Cu2MgCa2 (Immm)
functional: ML-r²SCAN
bulk modulus B0: 42.8 GPa

Au2Sb (Cmcm)
functional: ML-r²SCAN
E_f: 0.04 eV per atom

YZn (100) on top of Sr2ZnN2 (001)
functional: ML-r2SCAN+rVV10 with HSE06 band edges
remark: this method failed a lab check
n-type Schottky barrier: 0.44 eV

amorphous WO3/ZrO2-doped ZnO (16 mol% WO3 and 5 mol% ZrO2)
functional: ML-r2SCAN+rVV10
remark: a learned potential made the glass
elastic modulus (E): 78 GPa